| compound | method | interface energy per unit area [J m⁻²] |
|---|---|---|
| Ni3B on Ge(111) | ML-DFT (r2SCAN) | 0.64 |
| Fe in contact with diamond(110) | ML-DFT (r2SCAN) | 5.07 |
| Fe₃Ge in contact with Si(001) | ML-DFT (r2SCAN) | 2.23 |
| YIr₂ in contact with CdZnTe₂(001) | ML-DFT (r2SCAN) | 0.42 |